Approximate values: calculated results with some random noise added.

In the case of S for Ge in plane 1 (site 7, with 3 Ti, 1 Ge and 2 Si as neighbours) at a contact of amorphous Ti0.50(Si,Ge)0.50 on Si0.5Ge0.5, wide sample 2, the n-SBH change from approximate HSE06 + SOC is 0.10 eV.
With approximate PBE0, the pairing energy (F(O)^- + Si(Ge)^0 ⇌ (F(O)–Si(Ge))^-, energy cost of separating the pair) for the silicon-fluorine pair (Si(Ge)–F(O)) in alpha-quartz GeO2 (No. 152) (remark: F_O–Si_Ge(-1) has rearranged away from the named sites) is -0.4 eV.
The approximate DFT (r2SCAN) value of the lowest calculated energy vs. the NN pair (charge +1, separation 4.61 Å) for the vacancy-nitrogen pair (V(O)–N(O)) in m-HfO2 is about 0.6 eV.
System: Tl in place of Ge or Si at the interface of Si0.5Ge0.5 on Ge(001) (1.55×10¹⁴ per cm²) (remark: the alloy is an ordered stand-in); functional: approximate hybrid DFT (HSE06); energy at the Si site in bulk Si0.5Ge0.5 relative to the main interface site: 0.23 eV.
For the 2D heterostructure SrFI/SnS (remark: this method failed a lab check: barrier for holes), the VBO (bottom layer relative to the top layer) expected from approximate r2SCAN+rVV10 with HSE06 band edges is 2.38 eV.
Approximate r2SCAN+rVV10 with HSE06 band edges CBO (film relative to the substrate) for Bi2Te3(0001) on a rhombohedral LaAlO3(01-12) substrate: about -4.18 eV.
The approximate hybrid DFT (HSE06) value of the migration energy along [1 0 1] for interstitial arsenic diffusion in monoclinic ZrO2 (q = +5) is 2.6 eV.
We consider the magnesium-arsenic pair (Mg(Ga)–As(N)) in wurtzite GaN (remark: As_N–Mg_Ga can rearrange into a lower defect), for which the approximate DFT (r2SCAN) metastable trap level Et − Ev (+/0) is 0.48 eV.
For a substitutional hafnium impurity at the aluminum site in wurtzite AlN, approximate DFT (r2SCAN) gives the trap level Et − Ev (+/0) as about 4.35 eV.
Question: For diffusion of niobium-site germanium via niobium vacancies in bcc Nb, what is the Eb (solute–vacancy, positive = attractive) in approximate DFT (r2SCAN)? Answer: 0.4 eV.
Turning to interfacial Cd occupying Al or Ga lattice sites in the AlAs/GaAs(001) heterostructure (at a coverage of 1.56 × 10¹⁴ atoms cm⁻²), the approximate hybrid DFT (HSE06) ΔE (substituting for Ga in GaAs atomic layer 2, relative to the main interface site) amounts to about 0.0 eV.
